Calculated results with some random noise added

hcp Co, diffusion of Co-site Mo via Co vacancies
functional: approximate DFT-r2SCAN
three-dimensional migration energy: 0.4 eV